Values estimated by a neural network for known or invented materials (not first-principles results).

| Formula | Symmetry | Case | Theory | Remark | Ionization potential (IP) [eV] |
|---|---|---|---|---|---|
| orthorhombic Sr₂ScGaSe₅ (100) surface | Cmc2₁ | from the bulk band edges | ML-HSE06 hybrid DFT | - | 5.5 |
| RaTi6O13 | P-1 | (010) surface, from the bulk band edges | ML-r2SCAN meta-GGA | - | 7.0 |
| triclinic Ni₂V₂O₇ (nickel pyrovanadate) | P-1 | (001) slab, from the bulk band edges | ML-HSE06 hybrid DFT | - | 7.9 |
| orthorhombic Cu₃W₂O₉ (001) surface | Pnma | from the bulk band edges | ML-r2SCAN meta-GGA | - | 7.5 |
| trigonal Al₂WO₆ (10-11) surface | P-31m | from the bulk band edges | ML-r2SCAN meta-GGA | - | 8.1 |
| Li2GaAlGe2 | P-4m2 | (110) surface, from the bulk band edges | ML-HSE06 hybrid DFT | - | 3.8 |
| FeSbO4 | Cmmm | (131) surface, from the bulk band edges | ML-r2SCAN+U | - | 7.6 |
| Pb2HfO4 | P42/mbc | (110) surface, from the bulk band edges | ML-r2SCAN meta-GGA | - | 4.9 |
| orthorhombic GaAl₂N₃ (310) surface | Cmc2₁ | from the bulk band edges | ML-r2SCAN meta-GGA | - | 6.3 |
| rhombohedral Na₈CeSi₆O₁₈ (0001) surface | R-3m | from the bulk band edges | ML-r2SCAN meta-GGA | - | 4.7 |
| orthorhombic WO₃ (tungsten trioxide) | Pna2₁ | (110) slab, from the bulk band edges | ML-r2SCAN meta-GGA | - | 8.6 |
| triclinic In₂Co₂Re₃HS₆ (001) surface | P-1 | from the bulk band edges | ML-r2SCAN meta-GGA | - | 4.9 |
| rhombohedral CuAl₅Se₈ (0001) surface | R-3m | from the bulk band edges | ML-HSE06 hybrid DFT | - | 5.4 |
| trigonal MgSbAsO₆ (10-12) surface | P-31c | from the bulk band edges | ML-r2SCAN meta-GGA | - | 8.4 |
| orthorhombic CaBeF₄ (calcium fluoroberyllate) | Pnma | (100) slab, from the bulk band edges | ML-HSE06 hybrid DFT | - | 10.0 |
| cubic HfO₂ (hafnium oxide) | Fm-3m | (331) slab, from the bulk band edges | ML-r2SCAN meta-GGA | - | 6.2 |
| monoclinic Hf₁₂O₂₃ (010) surface | Cm | from the bulk band edges | ML-r2SCAN+rVV10 | - | 3.5 |
| tetragonal Sr₄TiN₄ (101) surface | P-42₁m | from the bulk band edges | ML-r2SCAN meta-GGA | - | 2.1 |
| orthorhombic As₂Ge₃ (010) surface | Pbcn | from the bulk band edges | ML-HSE06 hybrid DFT | - | 4.8 |
| tetragonal K₂Na₂HgSb₂ (100) surface | P4₂/mbc | from the bulk band edges | ML-r2SCAN+rVV10 | - | 2.8 |
| orthorhombic Ba₂Mg₃O₅ (114) surface | Immm | from the bulk band edges | ML-HSE06 hybrid DFT | - | 4.7 |
| triclinic Y₄Ti₃O₁₂ (110) surface | P-1 | from the bulk band edges | ML-r2SCAN meta-GGA | - | 6.1 |
| CaMgVF6 | P-31c | (0001) surface, from the bulk band edges | ML-HSE06 hybrid DFT | - | 5.2 |
| rhombohedral MgHfWO₆ (0001) surface | R3 | from the bulk band edges | ML-r2SCAN meta-GGA | - | 7.4 |
| monoclinic BiAlO₃ (111) surface | C2/c | from the bulk band edges | ML-HSE06 hybrid DFT | - | 6.5 |
| triclinic CaAgB₄O₁₂ (1-10) surface | P-1 | from the bulk band edges | ML-HSE06 hybrid DFT | - | 8.3 |
| NdRhO3 | Pnma | (010) surface, from the bulk band edges | ML-HSE06 hybrid DFT | 4f levels left out | 6.5 |
| trigonal CaSr₂Sb₂ (10-10) surface | P-3m1 | from the bulk band edges | ML-r2SCAN+rVV10 | - | 2.9 |
| tetragonal YVO₄ (yttrium orthovanadate) | I4₁/a | (001) slab, from the bulk band edges | ML-HSE06 hybrid DFT | - | 8.4 |
| hexagonal SrNb₄O₁₁ (10-10) surface | P6₃22 | from the bulk band edges | ML-HSE06 hybrid DFT | - | 8.0 |
| cubic FeS₂ (iron disulfide) | Pa-3 | (110) slab, from the bulk band edges | ML-r2SCAN meta-GGA | - | 5.7 |
| beta-lutetium pyrosilicate (010) surface | - | from the bulk band edges | ML-HSE06 hybrid DFT | - | 6.6 |